Surrogate-model predictions

When a substitutional As impurity at the O site neighboring an O monovacancy in monoclinic HfO$_{2}$ is calculated with surrogate hybrid DFT (HSE06), the association energy (neutral defects, positive if bound) is 2.88 eV.
When a substitutional Al impurity at the Si site neighboring a substitutional Sn impurity at the Si site in 4H-CSi is calculated with ML-hybrid DFT (HSE06), the association energy (Al$_{\mathrm{Si}}^{-}$ + Sn$_{\mathrm{Si}}^{0}$ ⇌ (Al$_{\mathrm{Si}}$–Sn$_{\mathrm{Si}}$)$^{-}$, positive if bound) is -0.04 eV.
When a substitutional Zr impurity at the Al site neighboring Mn at an interstitial site in alpha-Al$_{2}$O$_{3}$ is calculated with ML-estimated hybrid DFT (HSE06), the association energy (neutral defects, positive if bound) is 1.24 eV.